Estimated by a model fitted to DFT

I4/mcm TiSb2(110) on P6/mmm ThNi2(10-10)
functional: estimated r2SCAN+rVV10
work of separation W_sep: 3.29 J m-2

P-3m1 MgBe2N2(10-11) on Pmc21 InGaN2(100) [wurtzite (11-20)]
functional: estimated r2SCAN+rVV10
work of separation W_sep: 1.23 J m-2

NiAl(110) on V2O5(001) (shcherbinaite structure)
functional: estimated r2SCAN+rVV10
remark: this method failed a lab check: a work of adhesion's change between two substrates
work of separation W_sep: 1.36 J m-2

V (110) on top of KAgO (110)
functional: estimated r2SCAN+rVV10
remark: this method failed a lab check: work of separation
work of separation W_sep: 3.35 J m-2

Fd-3m NdMg2(111) on Immm Na2PtO2(011)
functional: estimated r2SCAN+rVV10
remark: this method failed a lab check: work of separation
work of separation W_sep: 1.18 J m-2

Fm-3m Ar(100) on P-43m Cu3NbSe4(100)
functional: estimated r2SCAN+rVV10
work of separation W_sep: 0.17 J m-2

Fm-3m La(111) on Fm-3m TiC(100)
functional: estimated r2SCAN+rVV10
work of separation W_sep: 2.51 J m-2

AlN (101̄0) on top of SrY₂O₄ (001)
functional: estimated r2SCAN+rVV10
work of separation W_sep: 1.77 J m-2

Co₂MnGa (110) on top of In (101)
functional: estimated r2SCAN+rVV10
work of separation W_sep: 2.2 J m-2

Nb₃Te (100) on top of CaWO₄ (001)
functional: estimated r2SCAN+rVV10
remark: this method failed a lab check: work of separation
work of separation W_sep: 1.71 J m-2

TlBiS₂ (101̄4) on top of ZnF₂ (101)
functional: estimated r2SCAN+rVV10
work of separation W_sep: 0.61 J m-2

Mo₃Ge (111) on top of RhTe (101̄1)
functional: estimated r2SCAN+rVV10
work of separation W_sep: 3.62 J m-2

Fm-3m ScAs(100) on P4/nmm ThOSe(001)
functional: estimated r2SCAN+rVV10
remark: this method failed a lab check: work of separation
work of separation W_sep: 1.11 J m-2

BaMoO₃ (111) on top of Au (111)
functional: estimated r2SCAN+rVV10
work of separation W_sep: 2.49 J m-2

HoHg (100) on top of Ra (110)
functional: estimated r2SCAN+rVV10
work of separation W_sep: 1.45 J m-2

PaN (100) on top of cubic GaN (110)
functional: estimated r2SCAN+rVV10
remark: this method failed a lab check: work of separation
work of separation W_sep: 2.22 J m-2

RuO₂ (101) on top of Sr₂Ge (100)
functional: estimated r2SCAN+rVV10
remark: this method failed a lab check: work of separation
work of separation W_sep: 1.93 J m-2

IrGe (001) on top of TaO₂ (110)
functional: estimated r2SCAN+rVV10
work of separation W_sep: 1.32 J m-2

YB₄ (100) on top of Rb₂TeCl₆ (111)
functional: estimated r2SCAN+rVV10
remark: this method failed a lab check: work of separation
work of separation W_sep: 1.12 J m-2

Cu₃Sn (100) on top of Os (101̄1)
functional: estimated r2SCAN+rVV10
work of separation W_sep: 4.45 J m-2

P4/mmm FePd(001) on R-3m Ti8C5(01-12)
functional: estimated r2SCAN+rVV10
work of separation W_sep: 4.3 J m-2

I4/m Hf5Te4(110) on P63/mmc AuSn(0001)
functional: estimated r2SCAN+rVV10
work of separation W_sep: 1.36 J m-2

P63/mmc La(0001) on R-3m CsICl2(01-12)
functional: estimated r2SCAN+rVV10
remark: this method failed a lab check: work of separation
work of separation W_sep: 2.63 J m-2

Pt₃Si (111̄) on top of Rb₂S₅ (001)
functional: estimated r2SCAN+rVV10
remark: this method failed a lab check: work of separation
work of separation W_sep: 1.21 J m-2

ScPt₃ (111) on top of Ge (110)
functional: estimated r2SCAN+rVV10
remark: this method failed a lab check: work of separation
work of separation W_sep: 2.88 J m-2

Pmmn RuB2(001) on Cmcm BaPd(010)
functional: estimated r2SCAN+rVV10
work of separation W_sep: 2.25 J m-2

Nb₂GaC (0001) on top of WTe₂ (001)
functional: estimated r2SCAN+rVV10
work of separation W_sep: 1.88 J m-2

AcH₂ (111) on top of LuMg (100)
functional: estimated r2SCAN+rVV10
work of separation W_sep: 1.7 J m-2

TlCl (100) on top of BiGaO₃ (001)
functional: estimated r2SCAN+rVV10
work of separation W_sep: 0.34 J m-2

P63/mmc Nb2GaC(0001) on Fd-3m ZnGa2O4(111)
functional: estimated r2SCAN+rVV10
remark: this method failed a lab check: work of separation
work of separation W_sep: 2.92 J m-2

SnSe (010) [Cmcm] on top of hexagonal BN (0001)
functional: estimated r2SCAN+rVV10
work of separation W_sep: 0.33 J m-2

Fm-3m Cu(100) on P63/mmc PtSn(10-10)
functional: estimated r2SCAN+rVV10
work of separation W_sep: 2.12 J m-2